Estimated by a model fitted to DFT

Calculations on a Ca dopant on an Y site next to a Sb dopant on an Y site in cubic Y<sub>2</sub>O<sub>3</sub> with ML-predicted DFT-HSE06 (remark: shallow levels aren't counted) yield a transition level above valence band (+1/-1) of 3.44 eV.

With ML-estimated DFT-HSE06, we obtain for a substitutional Ge dopant next to a substitutional Pt dopant in diamond cubic Si (remark: shallow levels aren't counted) a transition level below conduction band (0/-1) of 0.21 eV.

Calculations on a Mg dopant on a Hf site next to a Zr interstitial in ordered Hf<sub>0.5</sub>Zr<sub>0.5</sub>O<sub>2</sub> in No. 7 (ordered alloy structure) with ML-DFT-HSE06 yield a binding energy (positive if they attract) (Mg_Hf(-1) + Zr_i(+4) → Mg_Hf–Zr_i(+3)) of 1.69 eV.

With ML-predicted DFT-HSE06, we obtain for a C dopant on an O site next to a Si vacancy in low quartz (SiO<sub>2</sub>) a binding energy (positive if they attract) (C_O(+2) + v_Si(0) → C_O–v_Si(+2)) of 10.2 eV.

With ML-DFT-HSE06, we obtain for a P dopant on an O site next to a Ti dopant on a La site in hexagonal La<sub>2</sub>O<sub>3</sub> in No. 164 (remark: shallow levels aren't counted) a transition level above valence band (+2/0) of 2.62 eV.

Calculations on Ca on Ga's site next to Zn on Ga's site in InGaZnO4 in P2/m (an ordered alloy) with ML-predicted DFT-HSE06 (remark: shallow levels aren't counted) yield a transition level above valence band (+1/0) of 0.23 eV.

Calculations on an Al dopant on a Si site next to a N dopant on a C site in 4H-SiC with ML-DFT-HSE06 yield a binding energy (positive if they attract) (Al_Si(-1) + N_C(+1) → Al_Si–N_C(0)) of 0.96 eV.

Calculations on a Hf dopant on a Ga site next to H in an interstitial position in alpha-GaN with ML-estimated DFT-HSE06 yield a binding energy (positive if they attract) (Hf_Ga(+1) + H_i(-1) → Hf_Ga–H_i(0)) of 1.19 eV.

With ML-predicted DFT-HSE06, we obtain for Na in an interstitial position next to Ni in an interstitial position in C in No. 227 a binding energy (positive if they attract) (between neutral defects) of 2.54 eV.

Calculations on Ga on Al's site next to Li on Al's site in alpha-Al2O3 in R-3c with ML-DFT-HSE06 (remark: shallow levels aren't counted) yield a transition level below conduction band (+2/+1) of 7.95 eV.

With ML-DFT-HSE06, we obtain for a Sn dopant on a Ga site next to Na in an interstitial position in β-Ga<sub>2</sub>O<sub>3</sub> in No. 12 a binding energy (positive if they attract) (Sn_Ga(+1) + Na_i(+1) + 2 e⁻ → Sn_Ga–Na_i(0)) of -0.27 eV.

Calculations on a K dopant on a Ge site next to a Ta dopant on a Ge site in rutile GeO<sub>2</sub> in No. 136 with ML-estimated DFT-HSE06 yield a binding energy (positive if they attract) (between neutral defects) of 3.74 eV.

With ML-predicted DFT-HSE06, we obtain for a K dopant on a Hf site next to F in an interstitial position in polar orthorhombic HfO<sub>2</sub> in No. 29 (remark: shallow levels aren't counted) a transition level above valence band (-2/-4) of 2.23 eV.

With ML-predicted DFT-HSE06, we obtain for an I dopant on a N site next to Cr in an interstitial position in h-BN (remark: shallow levels aren't counted) a transition level above valence band (+4/+3) of 0.69 eV.

With ML-estimated DFT-r2SCAN, we obtain for vacancy-assisted diffusion of substitutional S on Zr sites in rock-salt ZrN in No. 225 a migration barrier of 4.18 eV.

With estimated DFT-HSE06, we obtain for an As dopant on a Zr site next to a Ga dopant on a Si site in zircon-type ZrSiO<sub>4</sub> (remark: shallow levels aren't counted) a transition level above valence band (+1/0) of 0.47 eV.

With ML-predicted DFT-HSE06, we obtain for Au<sub>i</sub> diffusion in rhombohedral LaAlO<sub>3</sub> in No. 167 (1- charge state) a migration barrier of 1.12 eV.

With ML-DFT-HSE06, we obtain for a W dopant on a Ga site next to Fe in an interstitial position in ZB GaAs (remark: shallow levels aren't counted) a transition level above valence band (0/-1) of 1.26 eV.

With estimated DFT-HSE06, we obtain for an As dopant on an O site next to a Zr vacancy in monoclinic ZrO<sub>2</sub> a binding energy (positive if they attract) (As_O(+5) + v_Zr(0) → As_O–v_Zr(+5)) of 6.34 eV.

With estimated DFT-r2SCAN, we obtain for Hf migration by the vacancy mechanism in CaF2 in Fm-3m (fluorite-type, on Ca's site, paired with a vacancy of Ca, charge -2) a migration barrier of 2.5 eV.

With ML-predicted DFT-HSE06, we obtain for a Mn dopant on an Al site next to C in an interstitial position in wurtzite AlN in No. 186 (remark: shallow levels aren't counted) a transition level above valence band (+3/+2) of 0.99 eV.

Calculations on a Be dopant on an Al site next to a Mn dopant on an Al site in B3 AlAs with ML-predicted DFT-HSE06 (remark: shallow levels aren't counted) yield a transition level above valence band (0/-1) of 0.59 eV.

Calculations on a C dopant on a Si site next to a Zn dopant on a Si site in β-Si<sub>3</sub>N<sub>4</sub> in No. 176 with estimated DFT-HSE06 yield a binding energy (positive if they attract) (Fermi level at the conduction band's bottom) of -1.87 eV.

Calculations on a Sn dopant on a Hf site next to a Zr dopant on a Hf site in HfSiO<sub>4</sub> in No. 141 with ML-estimated DFT-HSE06 (remark: shallow levels aren't counted) yield a transition level above valence band (+1/0) of 0.11 eV.